# Properties predicted by machine learning (not first-principles results)

ML-r2SCAN shifted to the HSE06 gap run on trigonal HfO6PPr (space group P-31c, No. 163) finished: efficiency of an ideal solar cell 0.5 μm thick by direct absorption = 0.0 %
ML-r2SCAN shifted to the HSE06 gap run on monoclinic Na3NpS6Sc2 (space group C2/m, No. 12) finished: efficiency of an ideal solar cell 0.5 μm thick by direct absorption = 25.1 %